# Neural-network predictions (not calculations)

Calculations on TiC(100) on Ge3N4(10-10) with ML-r²SCAN+rVV10 (remark: this method failed a lab check) yield a work of separation of 1.75 J/m².
Calculations on TiN(100) on AlAs(110) with ML-r²SCAN+rVV10 (remark: this method failed a lab check) yield a work of separation of 0.73 J/m².